Machine-learning estimates, not calculations

At the surrogate r2SCAN+rVV10 level, Pnma CoB(210) on Fm-3m Pd(100) shows a W_sep of 4.12 J/m2.
At the surrogate r2SCAN+rVV10 level, the hexagonal ThNi₂(0001)/cubic YbPd(111) interface shows a W_sep of 3.36 J/m2.
At the surrogate r2SCAN+rVV10 level, the hexagonal Co(0001)/cubic HfPdSn(100) interface (remark: this method failed a lab check: work of separation) shows a W_sep of 3.41 J/m2.
At the surrogate r2SCAN+rVV10 level, the tetragonal V₃S(110)/cubic TiW(100) [bcc (100)] interface shows a W_sep of 4.8 J/m2.
According to surrogate r2SCAN+rVV10, Ca(001) in contact with B-terminated Mo₂B(001) (remark: this method has passed no lab check, and failed one on pairs that react) has a W_sep of 2.48 J/m2.
According to surrogate r2SCAN+rVV10, the hexagonal Re(101̄0)/rhombohedral MoB₂(101̄1) interface has a W_sep of 5.37 J/m2.
According to surrogate r2SCAN+rVV10, the cubic KF(100)/cubic Rb₂TeCl₆(111) interface has a W_sep of 0.24 J/m2.
At the surrogate r2SCAN+rVV10 level, Pd(001) on Si2N2O(010) (sinoite structure) (remark: this method failed its lab check) shows a W_sep of 2.16 J/m2.